Neural-network predictions for materials that may not exist.

LaBa2Ga2 in I4/mmm by ML-r2SCAN meta-GGA → B0 26 GPa
Y3Au3Al8 in C2/m, #12 by ML-r2SCAN meta-GGA → B0 100 GPa